A fitted model's guesses for known or invented materials (not calculations).

compound	symmetry	case	theory	remark	result
amorphous Al80Si16Sc4 oxide	-	-	ML-r2SCAN meta-GGA	a learned potential made the glass	energy of formation -3.1 eV per atom
Cl6 Cr1 Ir1	C2, no. 5	-	ML-r²SCAN+rVV10	-	estimated energy band gap 1.8 eV
Bi14 S7 Sc2 Te17	Pm-3m, no. 221	-	ML-HSE06 with spin-orbit coupling	-	estimated energy band gap 0.3 eV
In3O5	P-1	O vacancy	ML-DD-RSH-CAM	further charges may be stable	transition level ε(+1/0) measured from the VBM 2.8 eV
Ni3 Sn1	Pm-3m, no. 221	(111) surface	ML-r2SCAN meta-GGA	-	workfunction 4.7 eV
RhTe2 contact to monolayer Sb2Te3	-	-	ML-r²SCAN+rVV10 with HSE06 band edges	this method failed a lab check	ΦBn 0.2 eV
Al1 Ga1 La1 Lu1 O6	P-1, no. 2	-	ML-HSE06 hybrid DFT	-	estimated energy band gap 6.5 eV
LaNiAu	C2/m	-	ML-r2SCAN meta-GGA	-	bulk modulus 84 GPa
Ir4 K9 Rb3 Rh8 Se24	Pc, no. 7	-	ML-r2SCAN meta-GGA	-	effective mass of electrons 2.3 m₀
Cmcm Hf3AlN(010)/F-43m CdTe(110) interface	-	-	ML-r²SCAN+rVV10	this method failed a lab check	work per unit area to separate the interface into two free surfaces 2.3 J/m2
Cmcm CrB(111) on Fm-3m LiCl(100)	-	-	ML-r²SCAN+rVV10 with HSE06 band edges	this method failed a lab check	ΦBn 4.2 eV
Ta9Te8	P1	-	ML-r2SCAN meta-GGA	-	ωp 1.2 eV